ML estimates for real and hypothetical materials (not simulated directly):

When tetragonal Mg14CdFeO16 (space group P4/mmm, no. 123) is calculated with ML-r2SCAN+U, the largest atomic moment is 3.5 μB.
When amorphous Zr59Ni24N17 is calculated with ML-r²SCAN (remark: a learned potential made the glass), the mean coordination is 11.
We ran ML-r²SCAN on orthorhombic La2W2Sn (space group Immm, no. 71) and found that its unscreened plasma energy of free electrons is 3.4 eV.
We ran ML-r2SCAN with spin–orbit coupling on monoclinic LiAlI2Cl2 (space group C2, no. 5) and found that its r2SCAN gap with the coupling is 4.5 eV.
We ran ML-r²SCAN on Mg2CoAl (space group Cmcm) and found that its longitudinal sound speed is 6.1 km/s.
When triclinic CdGa2O4 (space group P1, no. 1) is calculated with ML-r2SCAN shifted to the HSE06 gap, the refractive index at long wavelengths is 1.8.
When a-SiBKOx (Si:B:K = 44:29:27) is calculated with ML-r2SCAN+rVV10 (remark: a learned potential made the glass), the mean coordination of the cations is 4.5.
When the interface of AlAsSb (Sb content 81.25%) with AlAsSb (Sb content 75%) (substrate: InP(110)) is calculated with ML-HSE06 with spin–orbit coupling, the predicted second layer's gap is 1.1 eV.
When tetragonal Ba4ZnIn (space group P4/mmm, no. 123) is calculated with ML-r2SCAN+rVV10, the lowest plasma frequency is 1.2 eV.
We ran ML-r²SCAN on tetragonal ZnPd2Ag (space group P4/mmm, no. 123) and found that its interband ε2 (1.25 eV) is 17.
We ran ML-r2SCAN+rVV10 on triclinic ordered LiAl0.5In0.5SiS4 (space group P1, no. 1) and found that its isochoric specific heat at 298 K is 0.63 J/(g K).
We ran ML-r2SCAN+rVV10 shifted to the HSE06 gap on monoclinic C3H4N4O (space group P21/c, no. 14) and found that its birefringence at 589 nm is 0.4.